Machine-learning estimates, not calculations

formula  system  theory  binding energy (positive if they attract) (Fermi level at the conduction band's bottom) [eV]
zinc-blende Si0.5Ge0.5  Be(i)-V(Ge), an ordered alloy  surrogate HSE06  2.21